Estimates, from a fitted model

# ML-estimated E_g [electron volts]; ML-estimated highest phonon frequency ω_max [cm-1]; ML-estimated bulk modulus [GPa]; ML-estimated Debye temperature [kelvins]; ML-estimated mean atomic volume [Å³]
triclinic Mg0.25Ca0.75Mo3S4 (P-1, #2) = 1.0, 437, 91, 334, 18.54
Cd3Te2Cl2 = 2.6, 232, 30.1, 150, 28.8
orthorhombic Sn2SbS1.82Se0.18Br3 (Cmcm, #63) = 1.8, 302, 21.5, 161, 29.4
Sr2.25La0.33Ge0.67Sb2.75Se8 = 1.2, 256, 32.3, 195, 28.2
Cu2Cd0.4Ba0.6SiS4 = 2.8, 537, 75, 307, 20.2
RbDy2CuP4 = 0.76, 356, 65, 297, 22.2
CsSnAsS5 = 2.3, 432, 17.4, 185, 28.5
SrFBiS1.9O0.1 = 1.1, 386, 55, 225, 22.5
Sr3Gd2(PS4)4 = 3.3, 573, 39.1, 261, 23.7
AsH2C4S3 = 2.1, 3120, 9.5, 203, 16.44
Mg0.4Zn0.6O = 4.2, 608, 130, 491, 11.85
La3In0.97Al0.03FeS7 = 1.6, 386, 59, 258, 23.3
Rb2Sr3(P2S7)2 (P212121) = 3.4, 596, 23.9, 227, 25.5
Ga0.2Ho0.8S = 1.5, 306, 78, 273, 22.0
SiP0.94As0.06 = 1.9, 558, 31.5, 368, 20.8
K3LiV2O7 = 3.5, 954, 33.3, 328, 15.72